Rough figures, taken from calculations and perturbed at random

[approximate HSE06] theta-alumina, complex formed by silicon at the aluminum position and magnesium at the aluminum position: E_bind (> 0 is attractive) for Mg_Al (q = -1) + Si_Al (q = +1) -> (Mg_Al-Si_Al) (q = 0) = 1.01 eV
[approximate HSE06] monoclinic zirconia, complex formed by interstitial hydrogen and silicon at the zirconium position: E_bind (> 0 is attractive) for E_F = E_v + E_g/2 = 0.67 eV
[approximate HSE06] zinc-blende ZnSe, complex formed by a selenium vacancy and lithium at the zinc position: E_bind (> 0 is attractive) for neutral pair from neutral constituents = 1.72 eV
[approximate HSE06] C (Fd-3m), P on C's site next to S on C's site: E_bind (> 0 is attractive) for P_C (q = +1) + S_C (q = 0) -> (P_C-S_C) (q = +1) = 0.03 eV
[approximate HSE06] diamond-cubic germanium (Fd-3m, no. 227), complex formed by interstitial fluorine and silicon on a lattice site: E_bind (> 0 is attractive) for Si_Ge (q = 0) + F_i (q = -1) -> (Si_Ge-F_i) (q = -1) = -0.13 eV
[approximate HSE06] HfSiO4 (I41/amd), F on O's site next to Ti on Hf's site: E_bind (> 0 is attractive) for neutral pair from neutral constituents = 3.46 eV
[approximate HSE06] 4H-SiC (P63mc), Ge on Si's site next to Sc on Si's site: E_bind (> 0 is attractive) for p-type limit, E_F = E_v = 0.22 eV
[approximate HSE06] IGZO (InGaZnO4) (P2/m, no. 10), complex formed by nitrogen at the oxygen position and lithium at the zinc position, an ordered alloy (remark: N_O(+4) may not be converged): E_bind (> 0 is attractive) for Li_Zn (q = -1) + N_O (q = +4) -> (Li_Zn-N_O) (q = +3) = 1.13 eV
[approximate HSE06] cubic boron arsenide, complex formed by interstitial hydrogen and an arsenic vacancy (remark: v_As–H_i(0) can rearrange into a lower defect; v_As–H_i can rearrange into a lower defect; v_As(0) can rearrange into a lower defect): E_bind (> 0 is attractive) for V_As (q = 0) + H_i (q = 0) -> (V_As-H_i) (q = 0) = 3.6 eV
[approximate HSE06] rhombohedral LaAlO3 (R-3c), F on O's site next to interstitial H: E_bind (> 0 is attractive) for F_O (q = +1) + H_i (q = -1) -> (F_O-H_i) (q = 0) = 0.84 eV
[approximate HSE06] wurtzite GaN (P63mc), Li on Ga's site next to interstitial H: E_bind (> 0 is attractive) for neutral pair from neutral constituents = 4.16 eV
[approximate HSE06] alpha-quartz germanium dioxide (P3_121, no. 152), complex formed by interstitial hydrogen and nitrogen at the oxygen position: E_bind (> 0 is attractive) for E_F = E_v + E_g/2 = 2.38 eV
[approximate HSE06] anatase (titanium dioxide), complex formed by an oxygen vacancy and nitrogen at the oxygen position (remark: N_O–v_O(+1) is lower with its parts further apart; a level of N_O–v_O may be missing): E_bind (> 0 is attractive) for N_O (q = -1) + V_O (q = +2) -> (N_O-V_O) (q = +1) = 0.11 eV
[approximate HSE06] ordered Hf0.5Zr0.5O2 (Pc, no. 7), complex formed by an oxygen self-interstitial and an oxygen self-interstitial, an ordered alloy (remark: O_i–O_i(-4) may not be converged): E_bind (> 0 is attractive) for O_i (q = -2) + O_i (q = -2) -> (O_i-O_i) (q = -4) = 0.9 eV
[approximate HSE06] zinc-blende Si0.5Ge0.5 (F-43m, no. 216), complex formed by interstitial fluorine and tin at the germanium position, an ordered alloy (remark: Sn_Ge(0) can rearrange into a lower defect; F_i can rearrange into a lower defect): E_bind (> 0 is attractive) for n-type limit, E_F = E_c = 0.11 eV
[approximate HSE06] 2H-WS2 (P63/mmc), O on S's site next to a vacancy of W: E_bind (> 0 is attractive) for p-type limit, E_F = E_v = 0.26 eV
[approximate HSE06] β-gallium oxide (C2/m, no. 12), complex formed by zinc at the gallium position and germanium at the gallium position: E_bind (> 0 is attractive) for Ge_Ga (q = +1) + Zn_Ga (q = +1) -> (Ge_Ga-Zn_Ga) (q = +2) = -0.35 eV
[approximate HSE06] cubic gallium arsenide, complex formed by zinc at the gallium position and silicon at the gallium position: E_bind (> 0 is attractive) for Si_Ga (q = +1) + Zn_Ga (q = -1) -> (Si_Ga-Zn_Ga) (q = 0) = 0.63 eV
[approximate HSE06] wurtzite zinc oxide (P6_3mc, no. 186), complex formed by sulfur at the oxygen position and indium at the zinc position (remark: the host may rearrange around S_O(+2)): E_bind (> 0 is attractive) for p-type limit, E_F = E_v = -0.05 eV
[approximate HSE06] ferroelectric orthorhombic hafnium oxide, complex formed by an oxygen vacancy and fluorine at the oxygen position: E_bind (> 0 is attractive) for F_O (q = +1) + V_O (q = 0) -> (F_O-V_O) (q = +1) = -0.19 eV
[approximate HSE06] h-BN (P63/mmc), Al on B's site next to B on N's site: E_bind (> 0 is attractive) for Al_B (q = 0) + B_N (q = -2) -> (Al_B-B_N) (q = -2) = 0.21 eV
[approximate HSE06] bixbyite indium oxide, complex formed by interstitial fluorine and molybdenum at the indium position (remark: F_i can rearrange into a lower defect): E_bind (> 0 is attractive) for Mo_In (q = +1) + F_i (q = -1) -> (Mo_In-F_i) (q = 0) = 1.1 eV
[approximate HSE06] bixbyite yttrium oxide, complex formed by an oxygen vacancy and zirconium at the yttrium position: E_bind (> 0 is attractive) for Fermi level at the host's own trapped hole's level = -0.67 eV
[approximate HSE06] zircon-type ZrSiO4, complex formed by interstitial hydrogen and an oxygen vacancy: E_bind (> 0 is attractive) for V_O (q = 0) + H_i (q = -1) -> (V_O-H_i) (q = -1) = 0.7 eV